the SrTi₀.₇₅Ge₀.₂₅O₃/NaSbO₃ heterojunction, strained to SrTiO₃ (001) was studied in an ML model of a dielectric-dependent hybrid with spin–orbit coupling (remark: this method failed a lab check), where its valence band lineup (SrTi₀.₇₅Ge₀.₂₅O₃ measured from NaSbO₃) equals 1.0 eV.
Within ML-r²SCAN+rVV10, Be2Cd3TeS4 in I-42m is found to have an isotropic average of the lattice thermal conductivity tensor at 300 K without isotopic disorder (phonon Boltzmann equation, r2SCAN meta-GGA) of 5 W/m-K.
Cl6 Mg2 Pb1 in P-31m was studied in ML-r²SCAN+rVV10, where its effective mass (holes) equals 1.0 mₑ.
Cu3 La1 Pd2 in P4₁22 was studied in ML-DFT (PBEsol), where its ΔH_f equals -0.4 eV/atom.